Estimates, from a fitted model

Each compound, then its ML-estimated band gap [eV]
Br₀.₉₆Cl₀.₀₄K: 7.19
Ba₃Se₆W: 1.42
AsAgCl₂O₈: 3.92
SmEu₀.₉₂Nd₀.₀₈O₃ (C2/m): 3.68
Sr₀.₄₇₅Ca₀.₀₂₅TaO₃ (Pnma): 3.76
Fe₇Mn₆Nb₃Ca₄O₂₈: 1.52
Tl2TeBr4Cl2: 2.16
In₀.₀₈Ga₀.₉₂N: 2.97